Estimated by a model fitted to DFT

estimated HSE06 gives In on Zr's site next to W on Zr's site in monoclinic ZrO2 a binding energy in the neutral charge state of 3.26 eV.